Estimates for ideal, clean interfaces

SiO2(101) (I-42d) covered by Cu(111) by estimated r2SCAN+rVV10 (remark: this method failed a lab check: work of separation) => ideal work of separation (W_sep) 1.73 J/m^2
MgPSe3(0001) covered by PbO(100) by estimated r2SCAN+rVV10 => ideal work of separation (W_sep) 0.24 J/m^2
LaCrO3(100) covered by rhombohedral LaAlO3(11-20) by estimated r2SCAN+rVV10 => ideal work of separation (W_sep) 3.58 J/m^2
α-W(110) covered by TiGe2(010) by estimated r2SCAN+rVV10 => ideal work of separation (W_sep) 4.04 J/m^2
Ta3Al2C(100) covered by Tl(0001) by estimated r2SCAN+rVV10 => ideal work of separation (W_sep) 1.9 J/m^2
TaSi2(10-11) covered by TbMg(100) by estimated r2SCAN+rVV10 => ideal work of separation (W_sep) 3.2 J/m^2
TaC(100) covered by LaMg3(111) by estimated r2SCAN+rVV10 => ideal work of separation (W_sep) 2 J/m^2
Fm-3m Ca(100) on I4/mmm TiGa3(001) by estimated r2SCAN+rVV10 => ideal work of separation (W_sep) 2.02 J/m^2
Ga2Se3(010) covered by Ta(100) by estimated r2SCAN+rVV10 (remark: this method failed a lab check: work of separation) => ideal work of separation (W_sep) 2.6 J/m^2
CsPbF3(100) covered by ScS(100) by estimated r2SCAN+rVV10 (remark: this method failed a lab check: work of separation) => ideal work of separation (W_sep) 0.54 J/m^2
Ti5Si3(10-10) covered by Sr(0001) by estimated r2SCAN+rVV10 => ideal work of separation (W_sep) 1.9 J/m^2
Ni3Se2(10-11) covered by PtGe(011) by estimated r2SCAN+rVV10 => ideal work of separation (W_sep) 1.14 J/m^2
Pm-3m TbMg(110) on Cmcm HfGe2(010) by estimated r2SCAN+rVV10 => ideal work of separation (W_sep) 2.44 J/m^2
Ti8C5(01-12) covered by LaSe(100) by estimated r2SCAN+rVV10 => ideal work of separation (W_sep) 1.43 J/m^2
Na(110) covered by NdCd(111) by estimated r2SCAN+rVV10 => ideal work of separation (W_sep) 0.88 J/m^2
BaMg2P2(10-11) covered by P(010) by estimated r2SCAN+rVV10 => ideal work of separation (W_sep) 0.52 J/m^2